{"formula": "triclinic AgBe2AlGe4Se8Cl8", "sg": "P-1, no. 2", "xc": "ML-DFT (r2SCAN)", "average volume per atom [Å³/atom]": 27.9}